Machine-learning estimates, not calculations

With ML-r2SCAN+rVV10, we obtain for rhombohedral PtTe(0001) grown on tetragonal InGaAs2(100) [zincblende (110)] (remark: this method failed a lab check: work of separation) a work of separation (WoS) of 0.41 J m-2.
With ML-r2SCAN+rVV10, we obtain for hexagonal Ta2AlC(0001) grown on hexagonal AuSn(10-11) a work of separation (WoS) of 3.29 J m-2.
Calculations on tetragonal NbAs(001) grown on cubic Cu15Si4(100) with ML-r2SCAN+rVV10 yield a work of separation (WoS) of 4.01 J m-2.
With ML-r2SCAN+rVV10, we obtain for hexagonal MgB2(0001) grown on hexagonal NbSe2(0001) a work of separation (WoS) of 1.61 J m-2.